According to ML-r2SCAN, hexagonal Mg₄CaSr₂Te₂O₁₁ in P6₄22 has a mean lattice thermal conductivity with one isotope of each element at 300 K by the Boltzmann equation in r2SCAN of 2.9 W/(m K).

At the ML-r2SCAN+U level, monoclinic lithium hexafluorotitanate in P2₁/c (T/K = 300) shows an isotopically pure lattice thermal conductivity of 1.9 W/(m K).

At the ML-r2SCAN+U+rVV10 level, monoclinic PdCuCl₄ in C2/m (T/K = 300) shows an isotopically pure lattice thermal conductivity of 4 W/(m K).

According to ML-r2SCAN+rVV10, Rb3Dy3Tl2Ga10Te22 in R-3m (at 300 K) has an isotopically pure lattice thermal conductivity of 0.3 W/(m K).

At the ML-r2SCAN+rVV10 level, Mg3ZnSe4 in P-43m shows a mean lattice thermal conductivity with one isotope of each element at 300 K by the Boltzmann equation in r2SCAN of 16 W/(m K).

According to ML-r2SCAN+rVV10, orthorhombic ScBeKSe₃ in Cmcm (temperature: 300) has a mean lattice thermal conductivity with one isotope of each element at 300 K by the Boltzmann equation in r2SCAN of 2.5 W/(m K).

At the ML-r2SCAN level, CsLiSiTe3 in Cc (temperature: 300) shows a mean lattice thermal conductivity with one isotope of each element at 300 K by the Boltzmann equation in r2SCAN of 0.4 W/(m K).

At the ML-r2SCAN+rVV10 level, orthorhombic SnCr₂Se₅ in Pnna (temperature: 300) shows a mean lattice thermal conductivity with one isotope of each element at 300 K by the Boltzmann equation in r2SCAN of 6 W/(m K).

According to ML-r2SCAN+rVV10, orthorhombic Ba₂SiSe₄ in Pnma (T/K = 300) has an isotopically pure lattice thermal conductivity of 0.4 W/(m K).

At the ML-r2SCAN level, pyrite-type platinum diarsenide (temperature: 300) shows a mean lattice thermal conductivity with one isotope of each element at 300 K by the Boltzmann equation in r2SCAN of 31 W/(m K).

According to ML-r2SCAN+U, rhombohedral Ga₃AuZn₂O₈ in R3̄m (T/K = 300) has an isotopically pure lattice thermal conductivity of 15 W/(m K).

According to ML-r2SCAN+rVV10, NaInSe2 in I-42d has a mean lattice thermal conductivity with one isotope of each element at 300 K by the Boltzmann equation in r2SCAN of 1.3 W/(m K).

According to ML-r2SCAN+rVV10, cubic BiCu₃KHS₄ in Fd3̄m has a mean lattice thermal conductivity with one isotope of each element at 300 K by the Boltzmann equation in r2SCAN of 0.9 W/(m K).

According to ML-r2SCAN+rVV10, NaK2InAs2 in Ibam (temperature: 300) has a mean lattice thermal conductivity with one isotope of each element at 300 K by the Boltzmann equation in r2SCAN of 1.5 W/(m K).

At the ML-r2SCAN+rVV10 level, BeP2 in P41212 (at 300 K) shows an isotopically pure lattice thermal conductivity of 66 W/(m K).

At the ML-r2SCAN+rVV10 level, trigonal Bi₂Sr₅Te₂Se₄S₂ in P3̄m1 (T/K = 300) shows an isotopically pure lattice thermal conductivity of 2.3 W/(m K).

At the ML-r2SCAN level, trigonal Ag₂BaGeS₄ in P3₁21 (T/K = 300) shows an isotopically pure lattice thermal conductivity of 0.6 W/(m K).

According to ML-r2SCAN+rVV10, tetragonal SnIn₂CdP₄ in I4̄2m (temperature: 300) has a mean lattice thermal conductivity with one isotope of each element at 300 K by the Boltzmann equation in r2SCAN of 28 W/(m K).

According to ML-r2SCAN, triclinic V₁₆Li₉K₃O₄₈ in P1 (T/K = 300) has an isotopically pure lattice thermal conductivity of 1.0 W/(m K).

At the ML-r2SCAN level, orthorhombic InLuO₃ in Pnma shows a mean lattice thermal conductivity with one isotope of each element at 300 K by the Boltzmann equation in r2SCAN of 1.9 W/(m K).

At the ML-r2SCAN level, orthorhombic Ba₇Po₄O₁₉ in Pbca (T/K = 300) shows an isotopically pure lattice thermal conductivity of 0.8 W/(m K).

At the ML-r2SCAN+rVV10 level, orthorhombic Ag₄V₂NaCsS₈ in Ama2 shows a mean lattice thermal conductivity with one isotope of each element at 300 K by the Boltzmann equation in r2SCAN of 0.4 W/(m K).

At the ML-r2SCAN level, Co2Sc2O7 in I41/a (at 300 K) shows an isotopically pure lattice thermal conductivity of 5 W/(m K).

At the ML-r2SCAN+rVV10 level, rhombohedral ZnBaSi₃P₄ in R3 (temperature: 300) shows a mean lattice thermal conductivity with one isotope of each element at 300 K by the Boltzmann equation in r2SCAN of 3.0 W/(m K).

At the ML-r2SCAN+rVV10 level, Eu3Ga4CuTe4Se10 in P-1 shows a mean lattice thermal conductivity with one isotope of each element at 300 K by the Boltzmann equation in r2SCAN of 0.7 W/(m K).

According to ML-r2SCAN, monoclinic InCuBa₂S₄ in P2₁/m (T/K = 300) has an isotopically pure lattice thermal conductivity of 0.9 W/(m K).

According to ML-r2SCAN, monoclinic Ga₉Al₃S₈ in P2₁/c (T/K = 300) has an isotopically pure lattice thermal conductivity of 2.1 W/(m K).

According to ML-r2SCAN+rVV10, La3Ag3Sb4 in C2/c has a mean lattice thermal conductivity with one isotope of each element at 300 K by the Boltzmann equation in r2SCAN of 1.4 W/(m K).

According to ML-r2SCAN, monoclinic AgNbO₄ in Pc (T/K = 300) has an isotopically pure lattice thermal conductivity of 5 W/(m K).

At the ML-r2SCAN+U level, CaHf4(PO4)6 in R-3 (at 300 K) shows an isotopically pure lattice thermal conductivity of 1.1 W/(m K).

According to ML-r2SCAN, cubic HfAg₃NaTe₄ in P4̄3m has a mean lattice thermal conductivity with one isotope of each element at 300 K by the Boltzmann equation in r2SCAN of 0.8 W/(m K).

At the ML-r2SCAN+rVV10 level, hexagonal CuRbTe in P6₃/mmc shows a mean lattice thermal conductivity with one isotope of each element at 300 K by the Boltzmann equation in r2SCAN of 2.9 W/(m K).